Estimates, from a fitted model

Columns: ML-estimated work function Φ [electronvolts]; ML-estimated volume modulus [GPa]; ML-estimated thermal conductivity [W m⁻¹ K⁻¹]
NaNb₄O₈ | 3.64 179 3.22
Zn₁.₈Sn₀.₂N₂ | 4.79 151 8.4
BeCuO2 (R-3m) | 5.98 162 13.1
Bi₂F₅InTe₂ | 5.18 39.7 0.93